Machine-learning estimates, not calculations

[estimated HSE06] ferroelectric orthorhombic hafnium dioxide, defect pair of an arsenic dopant on a hafnium site and an iodine dopant on an oxygen site (remark: shallow levels aren't counted): trap level Et − Ev (2+/0) = 3.23 eV